According to ML-r2SCAN meta-GGA, Y3Rh4Ni (P4/mmm) has a bare plasma frequency ωpl of 3.62 eV.
According to ML-r2SCAN meta-GGA, Sm2RhGe3 (P63/mmc) has a bare plasma frequency ωpl of 2.53 eV.
At the ML-r2SCAN meta-GGA level, Sr2Ag5Ga2 (P4/mmm) shows a bare plasma frequency ωpl of 4.97 eV.
At the ML-r2SCAN meta-GGA level, Ca8CuZn2 (Cm) shows a bare plasma frequency ωpl of 2.41 eV.